Machine-learning estimates, not calculations

One B atom in place of a host La atom next to C occupying one La site in A-La2O3 was studied in ML-estimated HSE06, where its binding energy, neutral complex from neutral partners equals 1.03 eV.
Within ML-predicted HSE06, the Mg_Sn-Be_i pair in rutile SnO2 [P42/mnm] is found to have a pair binding energy at total charge +2 of 0.91 eV.
Zr at a site normally held by Cu next to one Ag atom in place of a host Cu atom in Cu2O [Pn-3m] was studied in estimated HSE06, where its charge-neutral pair binding energy equals 0.23 eV.
Within ML-estimated HSE06, the Be-on-Zr substitution next to the Li-on-Zr substitution in monoclinic ZrO2 is found to have a binding energy at E_F = the conduction band's bottom of -0.67 eV.
Within estimated HSE06, the nearest-neighbour pair of substitutional Be on the Al site and interstitial Be in wurtzite AlN is found to have an energy lowering upon pairing, Be_Al(-1) + Be_i(0) → Be_Al–Be_i(-1) of 0.51 eV.
Within ML-estimated HSE06, Sn on C's site next to interstitial Cu in diamond (C) is found to have a binding energy (positive if they attract) (Sn_C(0) + Cu_i(+1) → Sn_C–Cu_i(+1)) of 0.01 eV.
A complex of Mg replacing a Si atom and substitutional Sb on the Zr sublattice in zircon, ZrSiO4 was studied in ML-HSE06, where its neutral-state association energy equals 3.97 eV.
A Ti substitutional on Ga next to vanadium at an interstitial site in monoclinic Ga$_2$O$_3$ was studied in ML-estimated HSE06, where its binding energy (positive if they attract) (Ti_Ga(0) + vanadium_i(0) → Ti_Ga–vanadium_i(0)) equals 0.27 eV.
The 1NN complex of Ag at a site normally held by C with an interstitial Fe atom in 4H-SiC [P63mc] was studied in ML-estimated HSE06, where its pair binding energy for a Fermi level at the conduction band's bottom equals 1.14 eV.
Within ML-estimated HSE06, one Zr atom in place of a host Ge atom paired with a single O interstitial at nearest-neighbour distance in alpha-quartz GeO2 [P3121] is found to have a stabilization energy of the pair in Zr_Ge(0) + O_i(0) → Zr_Ge–O_i(0) of 0.55 eV.
One Fe atom in place of a host Hf atom adjacent to the N_i defect in monoclinic HfO2 was studied in ML-estimated HSE06, where its binding energy (positive if they attract) (Fe_Hf(-2) + N_i(-3) → Fe_Hf–N_i(-5)) equals -1.03 eV.
The B-on-Zn substitution in the first coordination shell of La occupying one Zn site in sphalerite (ZnS) was studied in estimated HSE06, where its fixed-charge binding energy (q = +2) equals -0.03 eV.
A copper interstitial beside an Au_Ge substitution in germanium was studied in ML-predicted HSE06, where its binding energy in the neutral charge state equals 1.2 eV.
A Sn atom occupying an Al site paired with an extra, interstitial H atom in θ-Al2O3 was studied in ML-estimated HSE06, where its pair binding energy (Sn_Al(+1) + H_i(-1) → Sn_Al–H_i(0)) equals 1.57 eV.
Within estimated HSE06, the nearest-neighbour configuration of substitutional Ta on the Sn site and Ga on the Sn sublattice in litharge-type SnO is found to have a binding energy of the neutral pair of 0.69 eV.
Within estimated HSE06, the Cl_N-F_N complex in wurtzite GaN [P63mc] is found to have a pair binding energy (Cl_N(+2) + F_N(0) → Cl_N–F_N(+2)) of 0.76 eV.
Within ML-estimated HSE06, As substituting for Hf next to the Hf vacancy in Hf0.5Zr0.5O2 in hafnia's polar orthorhombic form, with Hf and Zr in alternate (001) planes is found to have a fixed-charge binding energy for As_Hf(-3) + v_Hf(-4) → As_Hf–v_Hf(-7) of -1.01 eV.
Within surrogate HSE06, a vacant O site next to an empty O lattice site in MgO [Fm-3m] is found to have a neutral binding energy of 0.1 eV.
A nearest-neighbor pair of a vacancy on the Ge site and substitutional Sr on the Si sublattice in SiGe, ordered as zinc blende (the real alloy is random) was studied in ML-predicted HSE06, where its E_B (neutral) equals 2.94 eV.
Within estimated HSE06, Cl on O's site next to a vacancy of O in cubic Y2O3 [Ia-3] is found to have a binding energy for E_F pinned at the conduction band's bottom of 0.17 eV.
Interstitial Li next to interstitial vanadium (V, which isn't a vacancy) in zinc-blende GaAs [F-43m] was studied in surrogate HSE06, where its pair binding energy (isolated defects minus complex) for neutral pair from neutral constituents equals 0.36 eV.
Within ML-predicted HSE06, a complex of substitutional Sn on the Al sublattice and a missing Al atom in rhombohedral perovskite LaAlO3 is found to have a binding energy (positive if they attract) (Fermi level at the conduction band's bottom) of 0.16 eV.
Within ML-predicted HSE06, bismuth substituting for silicon paired with a Co_i interstitial in Si-I is found to have a pair binding energy (Bi_Si(+1) + Co_i(+1) → Bi_Si–Co_i(+2)) of -0.42 eV.
Within estimated HSE06, Si at a B site next to a Fe atom at an interstitial site in bulk hexagonal BN is found to have a binding energy for Si_B(0) + Fe_i(+1) → Si_B–Fe_i(+1) of 0.99 eV.